Machine-learning estimates, not calculations

The nearest-neighbour pair of H at an interstitial site and In at a site normally held by C in 3C-SiC (space group F-43m) was studied in ML-estimated HSE06, where its binding energy (Fermi level at the valence band's top) equals 0.18 eV.
Within surrogate HSE06, the Ta_Hf substitutional defect as a nearest neighbour of a single Fe atom replacing Hf in monoclinic HfO2 (space group P21/c) is found to have a binding energy of the complex formed via Fe_Hf(+1) + Ta_Hf(+1) → Fe_Hf–Ta_Hf(+2) of -0.18 eV.